Machine-learning estimates for real and hypothetical materials

With ML-r2SCAN+rVV10 on a learned potential's paths, we obtain for diffusion of interstitial sulfur in CsNdS$_2$ (space group R$\bar{3}$m) (path: the easiest) a migration barrier of 0.50 eV.
Calculations on (SiO$_2$)$_{0.682}$(Al$_2$O$_3$)$_{0.156}$(TiO$_2$)$_{0.162}$ glass with an ML model of a learned potential yield a density of 2.42 g/cm³.